TiSnO4 (space group Pbca) was studied in ML-r²SCAN, where its hole effective mass equals 2.43 m₀.
Ca4 Cu8 Rh4 Si6 Sn7(11-20) surface (space group R3m) was studied in ML-RPBE, where its adsorption energy of atomic hydrogen at the GGA-RPBE level equals -0.29 eV.